Surrogate-model predictions for possibly hypothetical materials (not first-principles results)

| compound | symmetry | system | theory | remark | result |
|---|---|---|---|---|---|
| Cu2 Ge1 S3 | No. 44 | - | ML-PBEsol+SOC | - | bulk resistivity at room temperature 65 uOhm cm |
| amorphous (Al2O3)0.451(TeO2)0.256(SiO2)0.241(B2O3)0.053 | - | - | ML-r2SCAN | a learned potential made the glass | static k value 8.3 |
| Ge1 Li2 O12 Sn4 Zr1 | No. 14 | - | ML-r2SCAN | - | B0 128 GPa |
| ZnBi2O4 | Fd-3m | (100) surface, from the bulk band edges | ML-r2SCAN | - | E_vac − E_VBM 4.95 eV |
| Rh6CoPt intermetallic | No. 200 | (100) surface plane | ML-r2SCAN | - | E_vac − EF 4.88 eV |
| PbTi0.5Zr0.5O3/LaY0.5Sc0.5O3 heterostructure, pseudomorphic on KTaO3(001) | - | - | an ML model of a dielectric-dependent hybrid+SOC | this method failed a lab check | conduction band offset Ec(second layer) − Ec(first layer) 2.53 eV |
| Ba2FeNi3As4 | P-4m2 | - | ML-r2SCAN | - | modulus of elasticity in shear 44.1 GPa |
| Ag(001) on MoC(10−10) (tungsten carbide structure) | - | - | ML-r2SCAN+rVV10 | this method failed a lab check | ideal work of separation 2.39 J m-2 |
| amorphous (PbO)0.716(WO3)0.232(Nb2O5)0.053 | - | - | ML-r2SCAN+rVV10 | a learned potential made the glass | tensile modulus 31.9 GPa |
| Ge1 Ni1 Se1 | No. 31 | - | ML-HSE06 | - | estimated energy band gap 0.00 eV |
| TmHf30Zn31 intermetallic | No. 148 | - | ML-r2SCAN | 4f levels left out | estimated energy band gap 0.00 eV |
| ordered Zr0.75Ti0.25O2 | No. 206 | - | ML-r2SCAN | - | modulus of elasticity in shear 83 GPa |